Formula	Symmetry	Theory	Localized surface plasmon resonance quality factor −ε1/ε2 at 633 nm
La3YAl4Pt4	R3	ML-DFT (r2SCAN)	0.13
V3CrMn2	P4/mmm	ML-DFT (r2SCAN)	0.00
La8In3Ni2Sn2	P2/m	ML-DFT (r2SCAN)	0.04
LaTiGa	P4/nmm	ML-DFT (r2SCAN)	0.04
OAsTe4	P2/m	ML-r2SCAN+rVV10	0.06
La4Ga5Ge2	P2/m	ML-DFT (r2SCAN)	0.05
TbAl7	Fm-3m	ML-DFT (r2SCAN)	0.66
Y2Ir4Ga3In	P-4m2	ML-DFT (r2SCAN)	0.06
Ba2Zn3In4Ge	P-4m2	ML-DFT (r2SCAN)	0.16
TiCu3	Pmmn	ML-DFT (r2SCAN)	0.03
MgTi3	Pm-3m	ML-DFT (r2SCAN)	0.16
ThZr3Ti2N6	P6_3/mmc	ML-DFT (r2SCAN)	0.87